bilayer YBr(OH)2 (group 62) by ML-r²SCAN+rVV10 (remark: this method failed a lab check) → work of separation 0.670 J m⁻²
Cs2PuMnBr6 (space group Fm-3m), (311) surface by ML-DFT-r2SCAN → IP 4.50 eV
SrSi on AlN(10-10) by ML-r²SCAN with HSE06 band edges (remark: this method failed a lab check) → n-type barrier height 2.23 eV
Sc₂Pt/AlGaN₂(101̄0) interface by ML-DFT-r2SCAN → γ_int -0.93 J m⁻²
interface between crystalline W₃TiC₄ and a-Al₂O₃ by ML-DFT-r2SCAN (remark: a learned potential made the glass) → W_sep (unrelaxed) 1.07 J m⁻²
La (space group P6₃/mmc), Zr at infinite dilution by ML-DFT-r2SCAN → solution energy relative to the elemental solute 0.65 eV
BaHf0.25Sn0.75O3/BaSnO3 on SrHfO3(001) by an ML model of a dielectric-dependent hybrid + SOC (remark: this method failed a lab check) → CBO (second layer − the first layer) -1.52 eV
monolayer α-In2Se3 (tetrahedral In down) on HfN(100) by ML-r²SCAN+rVV10 with HSE06 band edges (remark: this method failed a lab check) → n-type barrier height 0.02 eV
Au₄CaMg₃ (space group P4/mmm) by ML-DFT-r2SCAN → plasma frequency ωp 7.12 eV
Cu₂ZnGeSe₄(001) (I4̄2m)/BaTe(100) (Fm3̄m) heterostructure by ML-r²SCAN+rVV10 with HSE06 band edges → VBO (film − the substrate) 0.22 eV
Ca3UO6 (space group P21/c) by ML-r²SCAN+U → G 51 GPa
LiRbTe₂Zn (space group I4̄m2) by ML-DFT-r2SCAN → electronic dielectric permittivity εel (r2SCAN meta-GGA) 5.43
glassy Al₀.₃₂Ga₀.₂₇Si₀.₂₄Y₀.₁₇O₁.₆₂ by ML-r²SCAN+rVV10 (remark: a learned potential made the glass) → density ρ 3.82 g/cc
B₁₈H₁₃IN₂O (space group P1̄) by ML-r²SCAN+rVV10 → effective mass of holes 10.5 m0
Ni(111)/single-layer TiS₃ by ML-r²SCAN+rVV10 → Wad (unrelaxed) 2.31 J m⁻²
Bi₄Nb₂O₁₁ (space group P2₁/c), (0 2 1) surface by ML-RPBE → RPBE adsorption energy of H 0.31 eV
NiPb₂₆S₂₇ (space group R3m) by ML-r²SCAN+rVV10, without spin-orbit coupling, over all directions → electron effective mass 0.66 m0
GaN/In₀.₀₆₂₅Al₀.₅Ga₀.₄₃₇₅N grown on Al₀.₃₇₅Ga₀.₆₂₅N(101̄0) by ML-HSE06 + SOC (remark: this method failed a lab check) → CBO (second layer − the first layer) 0.30 eV
Bi₄CaO₉ (space group P2/c), O interstitial (Oᵢ) by ML-DFT-HSE06 (remark: further charges may be stable) → acceptor ionization energy (1−/0) 1.40 eV
YScAu6 (space group C2/m) by ML-DFT-r2SCAN → plasma frequency ωp 4.84 eV
HfSe (space group Pm3̄n) by ML-r²SCAN+rVV10 → plasma frequency ωp 4.24 eV
interface between largely disordered CdTi and a-Al₂O₃ by ML-DFT-r2SCAN (remark: a learned potential made the glass; this method failed a lab check) → effective gate work function φm,eff 3.70 eV
AlAs₁₋ₓSbₓ (x = 0.6875)/AlAs₁₋ₓPₓ (x = 0.875) grown on InP(001) by ML-HSE06 + SOC (remark: this method failed a lab check) → CBO (second layer − the first layer) -0.61 eV
glassy Nb₀.₃₈Hf₀.₃₁La₀.₁₉Ba₀.₁₂O₁.₉₈ by ML-r²SCAN with HSE06's shift (remark: a learned potential made the glass; this method failed a lab check) → predicted optical band gap (Tauc) 4.60 eV
SrAgScSe3 (space group P21/m) by ML-DFT-HSE06 → high-frequency dielectric constant 6.85
Ba₆NPSb₂ (space group P2₁/c) by ML-r²SCAN+rVV10 → electron effective mass 0.51 m0
Fe (space group Im-3m), dilute Sn solute by ML-DFT-r2SCAN → solution energy relative to the elemental solute 0.87 eV
BaMgO₇Ta₂ (space group C2/m) by ML-r²SCAN, quasi-harmonic to first order → r2SCAN-calculated average linear thermal expansivity at T = 300 K 6.9 ppm/°C
amorphous In0.6Er0.4O1.5 on 4H-SiC by ML-r²SCAN with hybrid band edges (remark: a learned potential made the glass; this method failed a lab check; 4f levels left out) → CBO (barrier for electrons) -1.69 eV
Ca₂Cd₃O₂Sb₂ (space group P1̄) by ML-DFT-r2SCAN → electronic dielectric permittivity εel (r2SCAN meta-GGA) 9.9
Ni(111) on RuSi(110) (caesium chloride structure) by ML-r²SCAN+rVV10 (remark: this method failed a lab check) → work of separation 4.22 J m⁻²
GaAs/Al0.8125Ga0.1875As0.25Sb0.75 on In0.75Al0.25As(001) by ML-HSE06 + SOC (remark: this method failed a lab check) → VBO (first layer − the second layer) 0.06 eV